{"compound": "Zn2VO(PO4)2(100)", "space_group": "I4cm", "system": "from the bulk band edges", "method": "ML-HSE06", "ionization potential (IP) [eV]": 8.38}
{"compound": "BiSc7In24S48(1-10)", "space_group": "P-1", "system": "from the bulk band edges", "method": "ML-HSE06", "ionization potential (IP) [eV]": 6.67}
{"compound": "Ba10Te5As6", "space_group": "Cm", "system": "(20-1) surface, from the bulk band edges", "method": "ML-r2SCAN+rVV10", "ionization potential (IP) [eV]": 3.48}
{"compound": "Sc3TaNbSe2N5(101)", "space_group": "P-1", "system": "from the bulk band edges", "method": "ML-r2SCAN", "ionization potential (IP) [eV]": 5.09}
{"compound": "Ca3La3AlO4F10(211)", "space_group": "Pnma", "system": "from the bulk band edges", "method": "ML-HSE06", "ionization potential (IP) [eV]": 6.98}
{"compound": "HfSiO4", "space_group": "I41/a", "system": "(100) surface, from the bulk band edges", "method": "ML-HSE06", "ionization potential (IP) [eV]": 9.00}
{"compound": "Li3TaO4(10-1)", "space_group": "P2/c", "system": "from the bulk band edges", "method": "ML-HSE06", "ionization potential (IP) [eV]": 7.72}
{"compound": "Na2CuGeO4(001)", "space_group": "I-42m", "system": "from the bulk band edges", "method": "ML-r2SCAN", "ionization potential (IP) [eV]": 3.40}
{"compound": "LiGaS2(110)", "space_group": "I-42d", "system": "from the bulk band edges", "method": "ML-HSE06", "ionization potential (IP) [eV]": 7.06}
{"compound": "CaZnSnAs2(041)", "space_group": "Cmc2_1", "system": "from the bulk band edges", "method": "ML-HSE06", "ionization potential (IP) [eV]": 4.09}
{"compound": "SrAg2SiSe4(110)", "space_group": "Ama2", "system": "from the bulk band edges", "method": "ML-HSE06", "ionization potential (IP) [eV]": 5.36}
{"compound": "Y2BiGaO7(001)", "space_group": "Cmce", "system": "from the bulk band edges", "method": "ML-HSE06", "ionization potential (IP) [eV]": 6.79}
{"compound": "Cd3Mg2SSe4", "space_group": "Imm2", "system": "(010) surface, from the bulk band edges", "method": "ML-HSE06", "ionization potential (IP) [eV]": 6.62}
{"compound": "ZnBeS2(001)", "space_group": "P4_12_12", "system": "from the bulk band edges", "method": "ML-r2SCAN+rVV10", "ionization potential (IP) [eV]": 6.45}
{"compound": "ZnGeP2(001)", "space_group": "I-42d", "system": "from the bulk band edges", "method": "ML-HSE06", "ionization potential (IP) [eV]": 5.76}
{"compound": "ordered Y6Mo0.5W0.5O12(10-13)", "space_group": "P3m1", "system": "from the bulk band edges", "method": "ML-r2SCAN+U", "ionization potential (IP) [eV]": 6.22}